Values estimated by a neural network for materials that may not exist (not first-principles results)

1. V15Ru6Se4O2 [I4/mmm, no. 139]: ML-r2SCAN E_f -0.70 eV atom⁻¹
2. Sm2Ce2O7 [Fd-3m]: ML-r2SCAN, quasi-harmonic to first order r²SCAN orientation-averaged coefficient of linear thermal expansion at 300 K 10.4 ppm/K
3. Nb3Ge/ZnO(000-1) metal-semiconductor junction: ML-r2SCAN energy per unit interface area -1.54 J m-2
4. ErAs on Cd2SeTe(110): ML-r2SCAN energy per unit interface area 0.00 J m-2
5. Zn8Ga2O11 [P-3m1, no. 164]: ML-r2SCAN optical dielectric constant 4.39
6. In [I4/mmm], dilute Au solute: ML-r2SCAN E_sol relative to the pure solute element 0.04 eV
7. melt-quenched amorphous TeHfZrOx (Te:Hf:Zr = 61:34:5): ML-r2SCAN+rVV10 (remark: a learned potential made the glass) E 63 GPa
8. Sc3W [P21/m, no. 11], (001)-oriented surface: ML-r2SCAN *NH3 adsorption energy ΔE from r2SCAN -1.01 eV
9. Ba2ZnN2(001) grown on tetragonal GeO2(101): ML-r2SCAN+rVV10 with HSE06 band edges valence band offset ΔEv (positive if lower in the substrate) 3.24 eV
10. BaSn3S6 [P21/m]: ML-r2SCAN+rVV10 hole effective mass 1.81 m0
11. beta-Ca3Al2N4, H_i, at the allowed chemical potentials that minimize its formation energy: ML-r2SCAN with HSE06 band edges (remark: further charges may be stable) formation energy ΔEf with the Fermi level at the center of the bandgap 1.07 eV
12. Pd2Si(0001) on a Cu2ZnGeTe4(100) substrate, lattice match 2: ML-r2SCAN+rVV10 (remark: this method failed a lab check) work of separation W_sep 1.50 J m-2